Within ML-r2SCAN+rVV10 with HSE06 band edges, a Pd(110) contact to single-layer SnS2 (remark: this method failed a lab check) is found to have an electron barrier of 0.4 eV.